These calculated values have been blurred a little, so none is exact

We ran approximate r2SCAN on interstitially diffusing C carrying total charge -2 in Y2O3 (bixbyite) and found that its kinetic barrier to long-range diffusion (along [0 1 0]) is 2.04 eV.
We ran approximate r2SCAN on W_i^+2 in Si2N2O in Cmc21 (orthorhombic, unpaired electrons: 2) (remark: If the spin changes on the way, to 4 unpaired electrons, the barrier in r2SCAN could be as low as 0.76 eV; If the spin changes on the way, to 4 unpaired electrons, the barrier in HSE06 could be as low as 0.77 eV) and found that its migration energy (along [0 0 1]) is 1.25 eV.
We ran approximate HSE06 on Ge(i)(0) in Al2O3 in C2/m (θ-phase) and found that its migration energy (along [0 1 0]) is 0.45 eV.
We ran approximate r2SCAN on Ag on interstitial sites carrying total charge +1 in Cu2O in Pn-3m (cuprite) (remark: The lowest form's or the saddle's largest moves, in the smaller cell and then in HSE06, add up to over 0.8 Å, so HSE06's value is less sure) and found that its activation energy for migration (in all three dimensions) is 0.15 eV.
We ran approximate r2SCAN on He(i) in charge state 0 in Ga2O3 (β-phase) and found that its kinetic barrier to long-range diffusion (along [0 1 0]) is 0.82 eV.
We ran approximate r2SCAN on the -2 state of Zr_Ga with a neighbouring V_Ga in wurtzite GaN and found that its migration barrier (in all three dimensions) is 2.43 eV.
We ran approximate r2SCAN on Fe on interstitial sites carrying total charge +2 in CdTe in F-43m (zinc-blende, unpaired electrons: 4) (remark: The search reached its limit of time before it had tried every likely hop, so a lower path is likelier than usual) and found that its rate-limiting migration barrier (in all three dimensions) is 0.54 eV.
When S_As bound to a nearest-neighbour As vacancy, q = -2 in AlAs (zinc-blende) is calculated with approximate r2SCAN, the energy barrier for diffusion (excluding formation) (in all three dimensions) is 2.92 eV.
When Ag migration by the vacancy mechanism in TiSi2 in Fddd (C54, on Ti's site, paired with a vacancy of Ti) is calculated with approximate r2SCAN, the energy barrier for diffusion (excluding formation) (along [0 1 1]) is 5.11 eV.
We ran approximate r2SCAN on Ir-site Re with an adjacent Ir vacancy in Ir in Fm-3m (fcc) and found that its migration barrier (in all three dimensions) is 3.04 eV.
We ran approximate HSE06 on F atom at an interstitial site in charge state -1 in WS2 (bulk 2H) (remark: r2SCAN's barrier changed by -0.12 eV from the smaller supercell to the larger, so it may not be converged in the cell's size) and found that its diffusion barrier (within the (0 0 1) plane) is 1.33 eV.
We ran approximate HSE06 on Si migration by the interstitial mechanism in BeO in P63mc (wurtzite, charge +4) (remark: In r2SCAN another form that isn't compact lies up to 0.5 eV below the one that the barrier counts from) and found that its migration barrier (within the (0 0 1) plane) is 1.98 eV.
We ran approximate HSE06 on Fe migration by the interstitial mechanism in MgO in Fm-3m (rock-salt, charge 0, unpaired electrons: 2) and found that its migration barrier (in all three dimensions) is 0.23 eV.
When interstitial Hf atoms [+2] in GaSb (zinc-blende, unpaired electrons: 2) is calculated with approximate r2SCAN (remark: If the spin changes on the way, to 0 unpaired electrons, the barrier in r2SCAN could be as low as 1.38 eV), the kinetic barrier to long-range diffusion (in all three dimensions) is 1.95 eV.
We ran approximate r2SCAN on the Mg_Cu–V_Cu complex in fcc Cu and found that its migration barrier (in all three dimensions) is 1.03 eV.
When interstitial Ag diffusion in CaF2 in Fm-3m (fluorite-type, charge +1) is calculated with approximate r2SCAN (remark: r2SCAN's barrier changed by -0.33 eV from the smaller supercell to the larger, so it may not be converged in the cell's size), the energy barrier for diffusion (excluding formation) (in all three dimensions) is 2.13 eV.
We ran approximate HSE06 on Cr(i) carrying total charge +3 in HfO2 (polar orthorhombic, unpaired electrons: 3) and found that its kinetic barrier to long-range diffusion (along [0 0 1]) is 3.35 eV.
We ran approximate r2SCAN on Ta migration by the vacancy mechanism in Ru in P63/mmc (hcp, on Ru's site, paired with a vacancy of Ru) and found that its migration barrier (in all three dimensions) is 2.33 eV.
When O(i) in the 0 charge state in InGaAs2 in P-4m2 (ordered zinc-blende) is calculated with approximate HSE06, the activation energy for migration (within the (0 0 1) plane) is 1.67 eV.
We ran approximate r2SCAN on Mn_i^+2 in wurtzite ZnO (unpaired electrons: 5) and found that its migration barrier (in all three dimensions) is 0.91 eV.
When La on In moving with a neighbouring V_In in the -3 charge state in InP in F-43m (zinc-blende) is calculated with approximate r2SCAN (remark: The r2SCAN search in 216 sites also met a path whose top is at only about 1.9 eV), the hopping barrier for long-range diffusion (in all three dimensions) is 1.8 eV.
When P(i), q = -1 in ZnS (zinc-blende) is calculated with approximate r2SCAN, the rate-limiting migration barrier (in all three dimensions) is 0.77 eV.
We ran approximate r2SCAN on In interstitial in the +1 charge state in HfSiO4 in I41/amd (zircon-type) and found that its long-range migration barrier (along [0 0 1]) is 0.03 eV.
When interstitially diffusing Cr carrying total charge +1 in Si3N4 in P63/m (β-phase, unpaired electrons: 5) is calculated with approximate r2SCAN, the long-range migration barrier (along [0 0 1]) is 0.1 eV.